Approximate values from a learned model for known or invented materials.

With ML-HSE06, we obtain for La5SbTe4 (space group I4/mmm) an estimated band gap of 0.0 eV. With ML-r²SCAN, we obtain for monoclinic Mn7Cr7Ni14BPd (space group P21/m, #11) a formation energy of -0.1 eV per atom. Calculations on hexagonal YHf5FeRh3 (space group P-6m2, #187) with ML-r²SCAN yield a shear modulus of 41 GPa. With ML-r2SCAN, quasi-harmonic to first order, we obtain for orthorhombic FeCo5Sr6 (space group Immm, #71) a mean linear thermal expansion at 300 K by r2SCAN of 16 10⁻⁶/K. With ML-r2SCAN+rVV10 with HSE06 band edges, we obtain for PtS(101)/rhombohedral LaAlO3(11-20) a valence offset (film less substrate) of 2.5 eV. With ML-r²SCAN, we obtain for monoclinic Zn2ScSbO6 (space group C2/m, #12) a shear modulus of 68 GPa. With ML-r2SCAN+rVV10, we obtain for tetragonal AgGaAs2Sb2Te2 (space group P-4m2, #115) a bulk modulus of 52 GPa. Calculations on GaAlGeO5 (space group P21/c) (temperature: 300) with ML-r²SCAN yield a mean lattice thermal conductivity with one isotope of each element at 300 K by the Boltzmann equation in r2SCAN of 17 W/(m K).